Values estimated by a neural network for known or invented materials (not simulated directly)

an ML model of the study of a defect (r²SCAN+rVV10, against HSE06's band edges) run on As2Se2S in #12, interstitial H (remark: further charges may be stable) finished: ΔHf of the defect at EF = E_VBM + Eg/2 in its most favorable growth limit = 1.10 eV
ML-r2SCAN run on Ba2Mg2Zr16Si15Ge3 in #99 finished: estimated electronic band gap = 0.00 eV
ML-r2SCAN run on EuBeH4 in #62 finished: CBM effective mass = 1.03 m₀
ML-r²SCAN+rVV10 with HSE06 band edges run on indium monoselenide (0001) (P63/mmc) on a tetragonal Zr3GeO8 (001) substrate finished: valence-band edge of InSe above that of Zr3GeO8 = 2.98 eV
ML-r2SCAN run on solid solution of magnesium in aluminum at a temperature of 450 K finished: free energy change per solute atom on segregation from the bulk to grain boundaries = -0.34 eV
ML-r²SCAN+U run on Ba8Mo3W3O20 in #1 finished: CBM effective mass = 2.51 m₀
ML-r²SCAN with HSE06 band edges run on LuSb2S4 in P2/m, Lu vacancy, in the growth that favours it most (remark: further charges may be stable) finished: formation energy ΔEf with the Fermi level at the center of the bandgap = 0.59 eV
ML-r²SCAN with HSE06's shift run on melt-quenched amorphous scandium oxynitride (ScO0.766N0.49) (remark: a learned potential made the glass; this method failed a lab check) finished: estimated Tauc optical gap = 3.39 eV
ML-r²SCAN+rVV10 run on Ba2LaGaS5 in #36 finished: estimated electronic band gap = 1.95 eV
ML-r2SCAN run on amorphous Si71Ta29 oxynitride with 12% N (remark: a learned potential made the glass) finished: form. energy = -2.64 eV/atom
ML-r²SCAN+rVV10 run on RbNaTe5 in #8 finished: estimated electronic band gap = 0.39 eV
ML-PBEsol run on Sr3TiIrO7 in I4mm, (001) surface finished: surface energy σ = 0.83 J m⁻²
ML-r2SCAN run on Pt31WTe32 in Imm2 finished: G = 22.9 GPa
ML-r²SCAN+rVV10 with HSE06 band edges run on tetragonal Hf2Ge (112) deposited on cubic indium antimonide (111)A (remark: this method failed a lab check) finished: ΦBn = -0.05 eV
ML-r²SCAN on a learned potential's paths run on C3SiAl4 in #221, Al vacancy diffusion, path: the easiest finished: migration energy barrier = 1.25 eV
ML-HSE06 + spin-orbit coupling run on Hg0.3125Cd0.6875S0.875Se0.125–In0.4375Ga0.5625As0.75Sb0.25 heterointerface, strained to InP (110) (remark: this method failed a lab check) finished: valence-band edge of Hg0.3125Cd0.6875S0.875Se0.125 above that of In0.4375Ga0.5625As0.75Sb0.25 = -1.29 eV
ML-r2SCAN run on Mg2RhP in P63/mmc finished: bulk modulus = 102 GPa
ML-r2SCAN run on MgCu2Ge in #62 finished: resistivity ρ at 300 K = 25.7 μΩ cm
ML-r2SCAN run on DyBO3 in P-1 finished: high-frequency dielectric constant ε∞ = 3.39
ML-r2SCAN run on Mg3TaPd12 in #123 finished: bulk modulus = 158 GPa
ML-r2SCAN run on (001) AgTh2V3O12 surface in #141 finished: surface energy σ = 0.65 J m⁻²
ML-r²SCAN+rVV10 with HSE06 band edges run on Fm-3m RbI(100) on I4/mmm K2HgO2(001) finished: valence-band edge of RbI above that of K2HgO2 = -1.00 eV
ML-r²SCAN+rVV10 run on BaSrLi8Yb3Ag3P8 in I41 (remark: without LO-TO splitting) finished: ω_max(Γ) = 424 cm-1
ML-r2SCAN run on PdPt5Zn2 in #65 finished: ΔHf = -0.36 eV/atom
ML-r²SCAN with hybrid band edges run on amorphous Be0.8Ta0.2O1.11N0.12 on GaAs (remark: a learned potential made the glass; this method failed a lab check) finished: electron tunneling barrier = 1.96 eV
ML-r²SCAN+U run on CrV5O12 in C2 finished: CBM effective mass = 4.3 m₀
an ML model of a dielectric-dependent hybrid + spin-orbit coupling run on La0.5Y0.5Al0.5In0.5O3–K0.5Ag0.5Ta0.75Sb0.25O3 heterointerface, strained to SrTiO3 (001) (remark: this method failed a lab check) finished: conduction-band edge of K0.5Ag0.5Ta0.75Sb0.25O3 above that of La0.5Y0.5Al0.5In0.5O3 = -2.39 eV
ML-r2SCAN run on (Al₂O₃)₀.₅₅₇(SiO₂)₀.₃₆₁(La₂O₃)₀.₀₈₂ glass (remark: a learned potential made the glass) finished: estimated band gap including tail states = 4.23 eV
ML-r2SCAN run on Y2Ir2Ga in #15 finished: bulk modulus = 123 GPa
ML-r²SCAN+rVV10 run on (001) NiRh2Pt surface in #119 finished: work function φ = 5.00 eV
ML-r²SCAN+U+rVV10 run on K3WF8 in #36 finished: estimated electronic band gap = 2.32 eV
ML-HSE06 run on SrCa2SnTe4 in #42, Sn antisite on the Te site (remark: further charges may be stable) finished: (+1/0) donor level above the valence band = 0.33 eV